{"formula": "MgIr2O4", "sg": "Fd-3m", "case": "(100) surface, from the bulk band edges", "xc": "ML-DFT-HSE06", "ionization energy [eV]": 5.2}
{"formula": "a-WSiBOxNy (W:Si:B = 39:39:22, O:N = 63:37)", "xc": "ML-r2SCAN+rVV10", "remark": "a learned potential made the glass", "formation energy [eV/atom]": -1.9}
{"formula": "Sr3Zr3Cd3P20", "sg": "P2_1/c, monoclinic", "case": "V_P, at the chemical potential limit most favorable to the defect", "xc": "ML-r2SCAN with HSE06 band edges", "remark": "further charges may be stable", "formation energy with Fermi level in mid gap [eV]": 1.1}
{"formula": "Zr5NbRu4", "sg": "P4/mmm, tetragonal", "xc": "ML-DFT-r2SCAN", "predicted band gap [eV]": 0.0}
{"formula": "antimony", "sg": "R-3m, rhombohedral", "case": "isolated Ti solute atom", "xc": "ML-r2SCAN+rVV10", "heat of solution from its element [eV]": 0.7}
{"formula": "Nd2W2O9", "sg": "P2_1/c, monoclinic", "xc": "ML-DFT-r2SCAN", "electronic permittivity": 4.6}
{"formula": "A15 tungsten", "case": "isolated Sb solute atom", "xc": "ML-DFT-r2SCAN", "heat of solution from its element [eV]": 1.9}
{"formula": "K4NaLiCa2Cl10", "sg": "I-42m, tetragonal", "xc": "ML-r2SCAN+rVV10", "mean electron mass [m_e]": 0.5}
{"formula": "Hf2Au/F-terminated diamond(110) interface", "xc": "ML-DFT-r2SCAN", "interface energy [J/m²]": -3.8}
{"formula": "body-centered cubic niobium", "case": "isolated Au solute atom", "xc": "ML-DFT-r2SCAN", "heat of solution from its element [eV]": -0.7}
{"formula": "Co2Ga2Ge", "sg": "P-3m1, trigonal", "xc": "ML-DFT-r2SCAN", "predicted band gap [eV]": 0.0}
{"formula": "Ba3Ca2HfPO9", "sg": "P3, trigonal", "xc": "ML-r2SCAN+U", "mean electron mass [m_e]": 1.6}
{"formula": "Nb3Tl6AsS19", "sg": "P-1, triclinic", "xc": "ML-r2SCAN+rVV10", "shear modulus [GPa]": 9}
{"formula": "ordered GeTe0.5Se0.5", "sg": "Pm, monoclinic", "case": "H_i", "xc": "an ML model of the study of a defect (r2SCAN+rVV10, against HSE06's band edges)", "remark": "further charges may be stable", "defect's formation energy in mid-gap, under the growth that favours it [eV]": 1.3}
{"formula": "K3NaZn2GeP16", "sg": "P1, triclinic", "case": "Co_Zn", "xc": "ML-DFT-HSE06", "remark": "further charges may be stable", "transition level above valence band (0/-1) [eV]": 1.5}
{"formula": "AcW2O6", "sg": "Cmcm, orthorhombic", "xc": "ML-r2SCANh", "static permittivity": 23}
{"formula": "Y7P3", "sg": "P6_3mc, hexagonal", "xc": "ML-DFT-HSE06", "predicted band gap [eV]": 0.0}
{"formula": "Ti5Si3(10-10) on LuPO4(100)", "xc": "ML-r2SCAN+rVV10 with HSE06 band edges", "remark": "this method failed a lab check", "electron barrier [eV]": 2.7}
{"formula": "AcGd2Sc9O18", "sg": "P-31c, trigonal", "xc": "ML-DFT-r2SCAN", "mean electron mass [m_e]": 3}
{"formula": "Zr2Co3Cu", "sg": "P6_3/mmc, hexagonal", "case": "(10-14) facet", "xc": "ML-DFT-r2SCAN", "work function [eV]": 3.8}
{"formula": "Dy4Th3O12", "sg": "I4/mmm, tetragonal", "xc": "ML-DFT-r2SCAN", "shear modulus [GPa]": 74}
{"formula": "TiAl3", "sg": "C2/m", "case": "neutral Al vacancy, Al-rich", "xc": "ML-DFT-r2SCAN", "defect formation energy [eV]": 1.9}
{"formula": "interface of In0.4375Ga0.5625As0.9375Sb0.0625 with Si0.21875Ge0.78125 on InP(001)", "xc": "ML-HSE06 + spin-orbit coupling", "remark": "this method failed a lab check", "hole barrier from the first layer into the second [eV]": -0.4}
{"formula": "a-Ag0.38Ge0.4Te0.22", "xc": "ML-r2SCAN with HSE06's shift", "remark": "a learned potential made the glass; this method failed a lab check", "predicted Tauc gap [eV]": 0.4}
{"formula": "interface of GaAs with Zn0.8125Mg0.1875S0.125Se0.875 on GaAs(110)", "xc": "ML-HSE06 + spin-orbit coupling", "remark": "this method failed a lab check", "electron barrier from the first layer into the second [eV]": 0.1}
{"formula": "CaPbSeO6", "sg": "P-31c, trigonal", "xc": "ML-DFT-HSE06", "electronic permittivity": 3.7}
{"formula": "BaRuB", "sg": "P4/nmm, tetragonal", "xc": "ML-r2SCAN+rVV10", "predicted band gap [eV]": 0.0}
{"formula": "Pd3RhAu8", "sg": "Cmce, orthorhombic", "case": "Rh_Au–Au_Rh double antisite, charge: 0", "xc": "ML-DFT-r2SCAN", "energy to exchange two nearby atoms [eV]": 0.1}
{"formula": "antimony pentoxide", "sg": "Cm, monoclinic", "xc": "ML-DFT-r2SCAN", "hole mass [m_e]": 5}
{"formula": "Y2Mg2SiSnS8", "sg": "P2_1, monoclinic", "xc": "ML-r2SCAN and r2SCAN+rVV10", "static permittivity": 17}
{"formula": "Mg20Sn2Si18PN39", "sg": "P1, triclinic", "xc": "ML-DFT-r2SCAN", "electronic permittivity by r2SCAN": 4.3}
{"formula": "Sc3PtC4", "sg": "R-3m, rhombohedral", "case": "(0001) facet", "xc": "ML-DFT-r2SCAN", "work function [eV]": 4.5}